Estimates for ideal, clean interfaces

ML-r2SCAN+rVV10 gives TiW (100) [bcc (100)] with a Be (0001) overlayer an ideal work of separation of 3.54 J/m2. ML-r2SCAN+rVV10 gives K2S (111) with a Co2Al9 (001) overlayer (remark: this method failed a lab check: work of separation) an ideal work of separation of 0.47 J/m2. ML-r2SCAN+rVV10 gives FeNi3 (100) with a Mo5Si3 (100) overlayer an ideal work of separation of 5.16 J/m2. ML-r2SCAN+rVV10 predicts that Bi2In4S9 (001) with a Sr2TiO4 (001) overlayer has an ideal work of separation of 0.85 J/m2. ML-r2SCAN+rVV10 predicts that Sc2O3 (100) with a BaTe (100) overlayer has an ideal work of separation of 1 J/m2. ML-r2SCAN+rVV10 predicts that TiS2 (0001) with a Te (10-10) overlayer has an ideal work of separation of 0.32 J/m2. ML-r2SCAN+rVV10 gives CaH2 (100) with a BeSe (110) overlayer an ideal work of separation of 1.03 J/m2. ML-r2SCAN+rVV10 predicts that TiN (001) in contact with Mg-terminated MgB2 (0001) (remark: this method has passed no lab check, and failed one on pairs that react) has an ideal work of separation of 1.06 J/m2. ML-r2SCAN+rVV10 gives WC (10-11) with a CaAg (010) overlayer an ideal work of separation of 1.94 J/m2. ML-r2SCAN+rVV10 predicts that rhombohedral Al2O3 (01-12) with a Ba4Sb2O (101) overlayer has an ideal work of separation of 1.15 J/m2. ML-r2SCAN+rVV10 gives Fd-3m YIr2(100) on Pnma YScO3(100) (remark: this method failed a lab check: work of separation) an ideal work of separation of 1.82 J/m2. ML-r2SCAN+rVV10 gives Fm-3m Au(100) on Cmcm NbB(010) an ideal work of separation of 3.74 J/m2. ML-r2SCAN+rVV10 predicts that LaCuO3 (10-14) with a Ru2Si (010) overlayer has an ideal work of separation of 3.27 J/m2. ML-r2SCAN+rVV10 gives Pt3Sn (111) in contact with ZnWO4 (010) (remark: this method failed a lab check: a work of adhesion's change between two substrates) an ideal work of separation of 0.74 J/m2. ML-r2SCAN+rVV10 predicts that Fm-3m Ac(110) on Pnma MoO3(100) (remark: this method failed a lab check: work of separation) has an ideal work of separation of 4.92 J/m2. ML-r2SCAN+rVV10 gives Pm-3n Nb3Pt(100) on Pnma Ca2Si(011) (remark: this method failed a lab check: work of separation) an ideal work of separation of 2.3 J/m2. ML-r2SCAN+rVV10 gives AlGaAs2 (100) [zincblende (110)] with a Ca3SiO (001) overlayer an ideal work of separation of 1.34 J/m2. ML-r2SCAN+rVV10 gives NdS (100) with a PrCd (100) overlayer an ideal work of separation of 1.17 J/m2. ML-r2SCAN+rVV10 predicts that TlInS2 (0001) with a TaSb2 (001) overlayer (remark: this method failed a lab check: work of separation) has an ideal work of separation of 0.8 J/m2. ML-r2SCAN+rVV10 predicts that SnS2 (0001) with a Nb3B4 (101) overlayer (remark: this method failed a lab check: work of separation) has an ideal work of separation of 2.29 J/m2. ML-r2SCAN+rVV10 gives Fe2B (001) with a Ni (100) overlayer an ideal work of separation of 5.25 J/m2. ML-r2SCAN+rVV10 gives Li2PdO2 (001) with a CaH2 (011) overlayer an ideal work of separation of 0.99 J/m2. ML-r2SCAN+rVV10 gives MgNb2O6 (100) with a CaPtF6 (01-12) overlayer an ideal work of separation of 0.77 J/m2. ML-r2SCAN+rVV10 gives Nb3Te (100) with an Y4C5 (010) overlayer an ideal work of separation of 3.06 J/m2.